Estimates for ideal, clean interfaces

LaNi$_2$(110) [Fd-3m] on PrAlO$_3$(10-14) [R-3c] was studied in ML-estimated r2SCAN+rVV10 (remark: this method failed a lab check: work of separation), where its work of separation equals 1.8 J/m². TiSi$_2$(001) [Fddd] on Sb$_2$TeSe$_2$(0001) [R3m] was studied in ML-estimated r2SCAN+rVV10 (remark: this method failed a lab check: work of separation), where its work of separation equals 0.96 J/m². Within ML-estimated r2SCAN+rVV10, Ba$_3$SnO(110) [Pm-3m] on Nb$_3$Sn(100) [Pm-3n] is found to have a work of separation of 1.41 J/m². Within ML-estimated r2SCAN+rVV10, Pm-3n V3Si(100) on P63/mmc NiSb(0001) is found to have a work of separation of 4.23 J/m². Within ML-estimated r2SCAN+rVV10, Pnma LaGaO3(001) on Fm-3m CsH(110) is found to have a work of separation of 0.75 J/m². Pm-3m KHgF3(100) on I-42d CuPN2(101) was studied in ML-estimated r2SCAN+rVV10, where its work of separation equals 2 J/m². ZrTe(10-11) [P-6m2] on TaRu(101) [P4/mmm] was studied in ML-estimated r2SCAN+rVV10, where its work of separation equals 2.96 J/m². Within ML-estimated r2SCAN+rVV10, I4/mmm Sr3Ti2O7(001) on I4/mmm SrO2(001) is found to have a work of separation of 0.55 J/m². Within ML-estimated r2SCAN+rVV10, Os(0001) [P6$_3$/mmc] on LuMg(100) [Pm-3m] is found to have a work of separation of 3.98 J/m². Within ML-estimated r2SCAN+rVV10, Pnma Mg2SiO4(101) on P-3m1 Ge2As2Te5(0001) is found to have a work of separation of 0.48 J/m². Within ML-estimated r2SCAN+rVV10, Tl(10-11) [P6$_3$/mmc] on ScAlCO(01-12) [R-3m] (remark: this method failed a lab check: work of separation) is found to have a work of separation of 0.7 J/m². TiAlN$_2$(110) [P4/mmm] [rock salt (100)] on LaSeF(0001) [P6$_3$/mmc] was studied in ML-estimated r2SCAN+rVV10 (remark: this method failed a lab check: work of separation), where its work of separation equals 0.97 J/m².